Estimates for ideal, clean interfaces

TaN(11-20) (P-62m)/AuSn(10-10)
functional: ML-predicted r2SCAN+rVV10
interface separation energy: 1.15 J/m^2

Li(110)/Ag<sub>3</sub>Sn(100)
functional: ML-predicted r2SCAN+rVV10
interface separation energy: 1.62 J/m^2

Co<sub>2</sub>AlSi<sub>2</sub>(11-20)/V<sub>3</sub>Sn(100)
functional: ML-predicted r2SCAN+rVV10
interface separation energy: 3.49 J/m^2

Tm(0001)/YNiSb(110)
functional: ML-predicted r2SCAN+rVV10
remark: this method failed a lab check: work of separation
interface separation energy: 2.42 J/m^2

Cmcm ZrGe2(010) on Pm-3m VRh3(110)
functional: ML-predicted r2SCAN+rVV10
interface separation energy: 4.59 J/m^2

NbSi<sub>2</sub>(0001)/ZrIr<sub>3</sub>(111)
functional: ML-predicted r2SCAN+rVV10
interface separation energy: 5.17 J/m^2

Cu<sub>3</sub>Au(111)/Al-terminated LiAlO<sub>2</sub>(101) (γ-LiAlO2 type) interface
functional: ML-predicted r2SCAN+rVV10
remark: this method failed a lab check: a work of adhesion's change between two substrates
work of interfacial separation per unit area: 1.15 J/m^2

AlB2-type YSi<sub>2</sub>(11-20)/SiO<sub>2</sub>(001) (I-42d)
functional: ML-predicted r2SCAN+rVV10
remark: this method failed a lab check: work of separation
interface separation energy: 1.59 J/m^2

Ca(001)/Al-terminated V<sub>2</sub>AlC(0001) (211 MAX type) interface
functional: ML-predicted r2SCAN+rVV10
remark: this method has passed no lab check, and failed one on pairs that react
work of interfacial separation per unit area: 1.64 J/m^2

Os(0001)/ThO<sub>2</sub>(110) (fluorite type) interface
functional: ML-predicted r2SCAN+rVV10
remark: this method failed a lab check: a work of adhesion's change between two substrates
work of interfacial separation per unit area: 1.11 J/m^2

RuO<sub>2</sub>(110)/TaAs<sub>2</sub>(20-1)
functional: ML-predicted r2SCAN+rVV10
interface separation energy: 1.66 J/m^2

HfIr<sub>3</sub>(111)/ZrMo<sub>2</sub>(111)
functional: ML-predicted r2SCAN+rVV10
interface separation energy: 5.88 J/m^2